Approximate values from a learned model for possibly hypothetical materials (not first-principles results).

Na2Tl (space group C2221) by ML-DFT-r2SCAN → estimated VBM–CBM gap 0.0 eV
BeCd$_4$Te$_5$ (space group P3m1) by ML-DFT-HSE06 → high-frequency dielectric constant 6.9
Ba4Al6O13 (space group C2/c) by ML-DFT-r2SCAN → rigidity modulus 37 GPa
As$_4$Nd$_{11}$O$_{22}$ (space group C2/m) by ML-DFT-HSE06 (remark: 4f levels left out) → estimated VBM–CBM gap 1.1 eV
Pt$_3$SeS$_2$Br$_2$Cl$_4$ (space group P$\bar{1}$) by ML-DFT-HSE06 → estimated VBM–CBM gap 2.1 eV
CaAg on Ge(001) by ML-r²SCAN with HSE06 band edges (remark: this method failed a lab check) → E$_c$ − E$_F$ at the interface 0.3 eV
Gd$_3$Pd$_4$Ge$_4$ (space group Immm), (1 2 1) surface plane by ML-r²SCAN+rVV10 → vacuum work function 4.0 eV
Sr2BiW2O8(AsO4) (space group I41/a) by ML-r²SCAN+rVV10 → K$_0$ 99 GPa